Values estimated by a neural network for known or invented materials:

1. interface of β-AlGa0.5In0.5O3 with β-Al0.75In0.5Ga0.75O3, strained to β-Al0.75In0.5Ga0.75O3 (010): an ML model of a dielectric-dependent hybrid with spin–orbit coupling (remark: this method failed a lab check) valence band lineup (first layer measured from the second layer) -0.09 eV
2. interface of β-Ga0.75Al1.25O3 with β-Ga2O3, strained to β-Al0.5Ga1.5O3 (−201): an ML model of a dielectric-dependent hybrid with spin–orbit coupling (remark: this method failed a lab check) valence band lineup (first layer measured from the second layer) -0.29 eV
3. β-Al1.25Ga0.75O3/β-In0.25Ga1.75O3 on β-Ga2O3(−201): an ML model of a dielectric-dependent hybrid with spin–orbit coupling (remark: this method failed a lab check) valence band lineup (first layer measured from the second layer) -0.40 eV
4. PbHfO3/SrHfO3 on BiGaO3(001): an ML model of a dielectric-dependent hybrid with spin–orbit coupling (remark: this method failed a lab check) valence band lineup (first layer measured from the second layer) 1.28 eV
5. PbZr0.25Sn0.75O3/SrHf0.5Ti0.5O3 on Sr0.5Pb0.5Hf0.75Ge0.25O3(001): an ML model of a dielectric-dependent hybrid with spin–orbit coupling (remark: this method failed a lab check) valence band lineup (first layer measured from the second layer) 0.75 eV
6. interface of Y0.5Bi0.5Ga0.25Lu0.75O3 with AgNb0.75Ta0.25O3, strained to NdGaO3 (001): an ML model of a dielectric-dependent hybrid with spin–orbit coupling (remark: this method failed a lab check) valence band lineup (first layer measured from the second layer) 0.36 eV
7. interface of YScO3 with Sr0.5Ca0.5Sn0.25Ti0.75O3, strained to GdScO3 (001): an ML model of a dielectric-dependent hybrid with spin–orbit coupling (remark: this method failed a lab check) valence band lineup (first layer measured from the second layer) 0.16 eV
8. Sr0.5Pb0.5ZrO3/KTa0.75Nb0.25O3 on SrTiO3(001): an ML model of a dielectric-dependent hybrid with spin–orbit coupling (remark: this method failed a lab check) valence band lineup (first layer measured from the second layer) 1.23 eV
9. interface of β-In0.5Al1.5O3 with β-Ga2O3, strained to β-Al0.5In0.5GaO3 (−201): an ML model of a dielectric-dependent hybrid with spin–orbit coupling (remark: this method failed a lab check) valence band lineup (first layer measured from the second layer) -0.17 eV
10. interface of Ba0.5Pb0.5Sn0.5Ti0.5O3 with KNbO3, strained to PbHfO3 (001): an ML model of a dielectric-dependent hybrid with spin–orbit coupling (remark: this method failed a lab check) valence band lineup (first layer measured from the second layer) 0.05 eV
11. interface of PbTiO3 with YLuO3, strained to Ba0.5Sr0.5TiO3 (001): an ML model of a dielectric-dependent hybrid with spin–orbit coupling (remark: this method failed a lab check) valence band lineup (first layer measured from the second layer) 0.70 eV
12. NaSbO3/K0.5Na0.5Ta0.5Sb0.5O3 on KTaO3(001): an ML model of a dielectric-dependent hybrid with spin–orbit coupling (remark: this method failed a lab check) valence band lineup (first layer measured from the second layer) -0.04 eV
13. interface of β-Ga0.75Al1.25O3 with β-Al0.25In0.5Ga1.25O3, strained to β-Al1.5Ga0.5O3 (010): an ML model of a dielectric-dependent hybrid with spin–orbit coupling (remark: this method failed a lab check) valence band lineup (first layer measured from the second layer) -0.32 eV
14. interface of β-Ga0.5Al1.5O3 with β-Al1.25In0.25Ga0.5O3, strained to β-Al0.25Ga1.75O3 (001): an ML model of a dielectric-dependent hybrid with spin–orbit coupling (remark: this method failed a lab check) valence band lineup (first layer measured from the second layer) -0.09 eV
15. interface of β-Al0.75In0.5Ga0.75O3 with β-AlGaO3, strained to β-Al1.25In0.25Ga0.5O3 (010): an ML model of a dielectric-dependent hybrid with spin–orbit coupling (remark: this method failed a lab check) valence band lineup (first layer measured from the second layer) 0.10 eV
16. interface of β-Al0.25In0.25Ga1.5O3 with β-Ga0.75Al1.25O3, strained to β-In0.25Ga1.75O3 (010): an ML model of a dielectric-dependent hybrid with spin–orbit coupling (remark: this method failed a lab check) valence band lineup (first layer measured from the second layer) 0.07 eV
17. interface of β-Ga2O3 with β-Ga1.75Al0.25O3, strained to β-Al1.5In0.5O3 (001): an ML model of a dielectric-dependent hybrid with spin–orbit coupling (remark: this method failed a lab check) valence band lineup (first layer measured from the second layer) -0.01 eV
18. interface of β-In0.5Al1.5O3 with β-Ga2O3, strained to β-Al0.25Ga1.75O3 (010): an ML model of a dielectric-dependent hybrid with spin–orbit coupling (remark: this method failed a lab check) valence band lineup (first layer measured from the second layer) -0.22 eV
19. SrZrO3/AgTaO3 on YGa0.25Lu0.75O3(001): an ML model of a dielectric-dependent hybrid with spin–orbit coupling (remark: this method failed a lab check) valence band lineup (first layer measured from the second layer) -1.05 eV
20. interface of β-Al0.75In0.5Ga0.75O3 with β-Al1.25In0.25Ga0.5O3, strained to β-Al1.5In0.25Ga0.25O3 (−201): an ML model of a dielectric-dependent hybrid with spin–orbit coupling (remark: this method failed a lab check) valence band lineup (first layer measured from the second layer) 0.46 eV
21. β-Al1.25In0.5Ga0.25O3/β-Sc0.5Y0.5LuO3 on β-AlIn0.5Ga0.5O3(010): an ML model of a dielectric-dependent hybrid with spin–orbit coupling (remark: this method failed a lab check) valence band lineup (first layer measured from the second layer) -0.69 eV
22. interface of LaScO3 with BaTiO3, strained to Sr0.5Ca0.5Zr0.75Ti0.25O3 (001): an ML model of a dielectric-dependent hybrid with spin–orbit coupling (remark: this method failed a lab check) valence band lineup (first layer measured from the second layer) -0.29 eV
23. interface of β-Ga1.5In0.5O3 with β-Al0.5In0.25Ga1.25O3, strained to β-Ga2O3 (−201): an ML model of a dielectric-dependent hybrid with spin–orbit coupling (remark: this method failed a lab check) valence band lineup (first layer measured from the second layer) 0.17 eV
24. interface of LaLu0.25Al0.75O3 with LaScO3, strained to SrTiO3 (001): an ML model of a dielectric-dependent hybrid with spin–orbit coupling (remark: this method failed a lab check) valence band lineup (first layer measured from the second layer) 0.14 eV
25. interface of SrZrO3 with PbTi0.75Hf0.25O3, strained to SrHf0.75Sn0.25O3 (001): an ML model of a dielectric-dependent hybrid with spin–orbit coupling (remark: this method failed a lab check) valence band lineup (first layer measured from the second layer) -1.47 eV
26. PbHfO3/KTa0.5Nb0.5O3 on KNbO3(001): an ML model of a dielectric-dependent hybrid with spin–orbit coupling (remark: this method failed a lab check) valence band lineup (first layer measured from the second layer) 0.80 eV
27. interface of Ca0.5Pb0.5Zr0.75Sn0.25O3 with PbSnO3, strained to Ba0.5Sr0.5ZrO3 (001): an ML model of a dielectric-dependent hybrid with spin–orbit coupling (remark: this method failed a lab check) valence band lineup (first layer measured from the second layer) 0.31 eV
28. Ba0.5Sr0.5ZrO3/KTaO3 on PbZr0.75Sn0.25O3(001): an ML model of a dielectric-dependent hybrid with spin–orbit coupling (remark: this method failed a lab check) valence band lineup (first layer measured from the second layer) -0.46 eV
29. interface of PbTi0.5Sn0.5O3 with PbHfO3, strained to LaScO3 (001): an ML model of a dielectric-dependent hybrid with spin–orbit coupling (remark: this method failed a lab check) valence band lineup (first layer measured from the second layer) -0.08 eV
30. interface of PbHfO3 with KSbO3, strained to SrSnO3 (001): an ML model of a dielectric-dependent hybrid with spin–orbit coupling (remark: this method failed a lab check) valence band lineup (first layer measured from the second layer) 1.07 eV
31. interface of LaIn0.25Ga0.75O3 with KNb0.5Ta0.5O3, strained to SrHf0.5Sn0.5O3 (001): an ML model of a dielectric-dependent hybrid with spin–orbit coupling (remark: this method failed a lab check) valence band lineup (first layer measured from the second layer) -0.17 eV
32. interface of Na0.5K0.5TaO3 with BaZrO3, strained to BaSnO3 (001): an ML model of a dielectric-dependent hybrid with spin–orbit coupling (remark: this method failed a lab check) valence band lineup (first layer measured from the second layer) 0.38 eV